Machine-learning estimates, not calculations

* wurtzite beryllium monoxide, beryllium-vacancy-assisted migration of beryllium-site titanium, q=-2: ML-HSE06 migration barrier 2.28 eV
* β-Si3N4 in P63/m, Sn on Si's site next to interstitial Fe: ML-predicted HSE06 binding energy (positive if they attract) (between neutral defects) 0.43 eV
* CuAu-I ordered InGaAs2 in P-4m2, Sn on Ga's site next to interstitial Be, an ordered alloy: ML-HSE06 binding energy (positive if they attract) (Sn_Ga(+1) + Be_i(+2) → Sn_Ga–Be_i(+3)) -0.72 eV
* ferroelectric orthorhombic hafnium(IV) oxide, manganese incorporated on the hafnium sublattice next to an interstitial potassium atom: ML-HSE06 binding energy (positive if they attract) (Mn_Hf(+1) + K_i(+1) → Mn_Hf–K_i(+2)) 0.22 eV
* indium monophosphide (InP), iron incorporated on the indium sublattice next to tungsten incorporated on the indium sublattice: ML-HSE06 binding energy (positive if they attract) (between neutral defects) 0.95 eV
* monoclinic ZrO2 in P21/c, interstitial C next to interstitial O: estimated HSE06 (remark: shallow levels aren't counted) transition level above valence band (+2/0) 3.27 eV
* CdTe in F-43m, Cr migration by the interstitial mechanism, zinc-blende, charge +1: ML-predicted HSE06 migration barrier 0.53 eV
* wurtzite ZnO in P63mc, N on O's site next to interstitial Ni: ML-HSE06 binding energy (positive if they attract) (between neutral defects) 1.85 eV